Calculated results with some random noise added

Calculations on C substituting Si and migrating via a Si vacancy in the 0 charge state in Si (diamond-cubic, unpaired electrons: 2) with approximate r2SCAN (remark: If the spin changes on the way, to 0 unpaired electrons, the barrier in r2SCAN could be as low as 2.46 eV; If the spin changes on the way, to 0 unpaired electrons, the barrier in HSE06 could be as low as 2.37 eV) yield a diffusion barrier (in all three dimensions) of 2.57 eV.
With approximate r2SCAN, we obtain for Cl in interstitial configuration in the +1 charge state in BAs (zinc-blende) an energy barrier for diffusion (excluding formation) (in all three dimensions) of 1.34 eV.
Calculations on interstitial Mn [+3] in HfO2 (polar orthorhombic, unpaired electrons: 4) with approximate r2SCAN (remark: r2SCAN's barrier changed by +0.44 eV from the smaller supercell to the larger, so it may not be converged in the cell's size) yield a hopping barrier for long-range diffusion (along [0 0 1]) of 2.26 eV.
Calculations on the As_Si-V_Si pair [+1] in SiC (3C) with approximate r2SCAN (remark: In r2SCAN the search met a form with two or more host atoms on other elements' sites, 2.7 eV under the path's top; The program warned of excitonic_instability at the lowest form or on the highest hop, so an electronic state may not be the lowest; At the highest saddle the closed shell isn't the lowest electronic state; If the spin changes on the way, to 2 unpaired electrons, the barrier in r2SCAN could be as low as 5.59 eV; If the spin changes on the way, to 2 unpaired electrons, the barrier in HSE06 could be as low as 6.25 eV) yield a migration barrier (in all three dimensions) of 5.57 eV.
Calculations on the +2 state of the Pt interstitial in TiO2 (P42/mnm) (rutile) with approximate r2SCAN yield a diffusion barrier (along [0 0 1]) of 1.09 eV.
Calculations on interstitial Ge atoms with charge +4 in ZnO (wurtzite) with approximate r2SCAN (remark: In r2SCAN a form with the displaced host atom further from the guest, or the host further rearranged, lies up to 0.5 eV below the lowest compact form) yield a long-range migration barrier (within the (0 0 1) plane) of 1.94 eV.
With approximate r2SCAN, we obtain for interstitial Ni diffusion in Al2O3 (C2/m) (θ-phase, charge +2, unpaired electrons: 2) a migration barrier (along [0 1 0]) of 0.45 eV.
With approximate r2SCAN, we obtain for Ga_Ge bound to a nearest-neighbour Ge vacancy [-2] in germanium (unpaired electrons: 1) (remark: The final single points moved r2SCAN's barrier by -0.14 eV, so it depends on the k-points, or on which electronic state a run finds; At the lowest form or the saddle a carrier is only weakly bound, and spreads over much of the supercell; The program warned of excitonic_instability at the lowest form or on the highest hop, so an electronic state may not be the lowest) a rate-limiting migration barrier (in all three dimensions) of 0.61 eV.
With approximate HSE06, we obtain for the interstitial W atom [+2] in AlN (wurtzite, unpaired electrons: 2) a migration enthalpy (within the (0 0 1) plane) of 1.42 eV.